| Compound | Space group | System | Method | Remark | Result |
|---|---|---|---|---|---|
| orthorhombic Al₃O₅(OB) | #31 | - | ML-DFT-r2SCAN | - | bulk modulus 184 GPa |
| glassy Te₆₄Ge₁₉As₁₇ | - | - | ML-r2SCAN+rVV10 | a learned potential made the glass | formation energy 0.08 eV/atom |
| monolayer TiS3 on In(001) | - | - | ML-r2SCAN+rVV10 | - | unrelaxed work of separation 0.47 J/m² |
| cubic FeIr₃ | #221 | neutral V_Fe, iron-rich environment | ML-DFT-r2SCAN | - | formation energy 2.37 eV |
| YSbPb2Se6 | R3m | - | ML-optB86b-vdW | - | formation energy -0.72 eV per atom |
| Ca2MgTeO6 | P21/c | neutral O vacancy, O-rich | ML-DFT-r2SCAN | - | formation energy 3.87 eV |
| orthorhombic Sc₂PdGa | #51 | - | ML-DFT-r2SCAN | - | shear modulus 40.3 GPa |
| tetragonal Zr₃TiO₈ | #121 | Kᵢ | an ML model of the study of a defect (r2SCAN, against HSE06's band edges) | further charges may be stable | defect's formation energy in mid-gap, under the growth that favours it 5.71 eV |
| TaO₂(100) on Y₂SiO₅(101̄) | - | - | ML-r2SCAN+rVV10 with HSE06 band edges | this method failed a lab check | electron barrier 2.01 eV |
| glassy Te₄₉Sb₂₀Se₂₀Ge₁₁ | - | - | ML-r2SCAN+rVV10 | a learned potential made the glass | formation energy -0.03 eV/atom |
| Ag5SbS4 | Cmc21 | - | ML-DFT-r2SCAN | - | hole mass 1.26 m_e |
| amorphous Fe oxynitride with 74% N | - | - | ML-DFT-r2SCAN | a learned potential made the glass | static dielectric constant 17.3 |